50Ga2O3–26Nb2O5–24Al2O3 glass (mol%) by ML-r2SCAN+rVV10 (remark: a learned potential made the glass) → formation energy -2.52 eV/atom